Rough figures, taken from calculations and perturbed at random

approximate HSE06 predicts that the C_Si-N_i pair in 4H-SiC (remark: C_Si–N_i(-1) can rearrange into a lower defect; C_Si–N_i can rearrange into a lower defect; N_i can rearrange into a lower defect) has a binding energy for E_F pinned at the conduction band's bottom of 1.87 eV. approximate HSE06 gives a Li interstitial beside Mg substituting for Hf in monoclinic HfO2 (remark: the host may rearrange around Mg_Hf–Li_i(+1)) an energy released by the reaction Mg_Hf(0) + Li_i(+1) → Mg_Hf–Li_i(+1) of 0.48 eV. approximate HSE06 gives N replacing an O atom beside Ga replacing a Si atom in α-quartz SiO2 a binding energy (positive if they attract) (Ga_Si(-1) + N_O(0) → Ga_Si–N_O(-1)) of 0.22 eV.